ML-r2SCAN gives orthorhombic Y2TeO6(010) surface (space group P212121) (from the bulk band edges) an ionization energy of 7.4 eV.
ML-r2SCAN predicts that monoclinic KBa2HfO4F (space group C2/c) has a total (electronic + ionic) dielectric constant of 14.
ML-r2SCAN gives trigonal MnCuSb2 (space group P-3m1) a predicted bandgap energy of 0.0 eV.
ML-r2SCAN gives Y3Ag4Al4 (space group Immm) an unscreened plasma frequency of 4.0 eV.